Output of a DFT surrogate for materials that may not exist (not simulated directly)

Task: estimate the ML-r2SCAN result for SrAgGaGe2 (I-4m2).
Answer: plasma frequency 3.46 eV

Task: estimate the ML-r2SCAN result for Ba2Pd4In5 (Fmmm).
Answer: plasma frequency 3.53 eV

Task: estimate the ML-r2SCAN result for Ba4OAlF2 (P2/m).
Answer: plasma frequency 1.89 eV

Task: estimate the ML-r2SCAN result for Au5Ga2Ge2 (C2/m).
Answer: plasma frequency 5.20 eV

Q: What does ML-r2SCAN give for CuAu2Sn4 (C2/m)?
A: The plasma frequency is 6.52 eV.

Task: estimate the ML-r2SCAN result for Ba3Ga2Ge3 (Cmcm).
Answer: plasma frequency 1.72 eV

Q: What does ML-r2SCAN give for Y2CoRu3Si4 (P-4m2)?
A: The plasma frequency is 4.07 eV.

Task: estimate the ML-r2SCAN result for Zr4Ta4In4Cu3Ni (Pma2).
Answer: plasma frequency 2.62 eV

Task: estimate the ML-r2SCAN result for CaZnGa (P6_3/mmc).
Answer: plasma frequency 5.09 eV

Task: estimate the ML-r2SCAN result for LaGaGe2 (P-3m1).
Answer: plasma frequency 3.77 eV

Q: What does ML-r²SCAN, from the Fermi surface give for Zn6Ni3Sb4As8Ir3 (P2/m)?
A: The mean intraband plasma frequency is 2.76 eV.

Q: What does ML-r2SCAN give for ZrSc3Zn4 (P4/mmm)?
A: The plasma frequency is 3.47 eV.

Q: What does ML-r2SCAN give for Sn21Ge12Pd7 (Pmmm)?
A: The plasma frequency is 2.88 eV.

Q: What does ML-r2SCAN give for Tb2CaIr6Al9 (P6/mmm)?
A: The ħω_p (r²SCAN) is 3.72 eV.

Q: What does ML-r2SCAN give for Co3Cr4Si4 (Immm)?
A: The plasma frequency is 1.85 eV.

Q: What does ML-r2SCAN give for TbPtSi (Pnma)?
A: The plasma frequency is 4.00 eV.